Estimates for ideal, clean interfaces

## AuSn(10-11) [P6_3/mmc] on top of La2O2S(0001) [P-3m1]
ML-estimated r²SCAN+rVV10 results
remark: this method failed a lab check: work of separation
ideal work of separation (W_sep): 0.66 J m⁻²

## NiSb(10-10) [P6_3/mmc] on top of Co(111) [Fm-3m]
ML-estimated r²SCAN+rVV10 results
ideal work of separation (W_sep): 2.08 J m⁻²